Estimates, from a fitted model

Columns: ML-estimated atomic volume [Å³]; ML-estimated formation enthalpy [eV/atom]
Br4CsPu, 36.3, -2.07
USi2Ir3, 15.80, -0.79
PrAmNi2, 21.1, -0.27
Ga2Na4O17U4, 13.89, -2.85
Np3PH9PtBr2, 14.20, -0.77
Ce4U3O4 (#38), 19.85, -2.21
PuO6, 15.47, -1.55
Th3Sb4Cl0.12Au2.88, 25.2, -0.92